A fitted model's guesses for possibly hypothetical materials.

Task: estimate the ML-r2SCAN with HSE06 band edges result for antisite Sr on the Al sublattice in SrBi2Al2O7 (space group R32, rhombohedral) (at the allowed chemical potentials that minimize its formation energy) (remark: further charges may be stable).
Answer: defect formation energy E^f for a mid-gap Fermi level 2.6 eV

Task: estimate the ML-r2SCAN with HSE06 band edges result for interstitial H in YCuTeS (space group P21/c) (in the growth that favours it most) (remark: further charges may be stable).
Answer: defect formation energy E^f for a mid-gap Fermi level 1.7 eV